Estimates, from a fitted model

Parameter used for Al4Cu2Te7 — ML-estimated bandgap: 2.1 electronvolts

Parameter used for PtMgF6 — ML-estimated formation enthalpy: -2.3 eV/atom

Parameter used for K2TiTeO6 — ML-estimated total thermal conductivity: 6.0 W/(m K)

Parameter used for ZrSeO — ML-estimated bandgap: 2.6 electronvolts

Parameter used for ScSrCsSi3O9 — ML-estimated atomic volume: 14.38 Å³

Parameter used for TeH12C4Se2I4 — ML-estimated atomic volume: 17.21 Å³

Parameter used for Ag3Y2CsTe5 — ML-estimated bandgap: 1.4 electronvolts

Parameter used for VNa3O4 [P-43n, No. 218] — ML-estimated bandgap: 3.6 electronvolts

Parameter used for Sn2Er2Se7 — ML-estimated highest phonon frequency: 230 cm^-1

Parameter used for Zn0.8Mn0.2S — ML-estimated elastic constant C11: 108 gigapascals

Parameter used for Mg0.95LiZn0.05PO4 (space group Pnma, No. 62) — ML-estimated ε_0: 9

Parameter used for AgLaSrTe3 — ML-estimated microhardness: 3.4 GPa

Parameter used for CdCr1.8Fe0.2O4 — ML-estimated atomic volume: 11.65 Å³

Parameter used for Ir2NSi — ML-estimated microhardness: 29 GPa

Parameter used for CoZnF5 — ML-estimated elastic constant C11: 112 gigapascals

Parameter used for BiH9C3SeCl4 — ML-estimated atomic volume: 14.56 Å³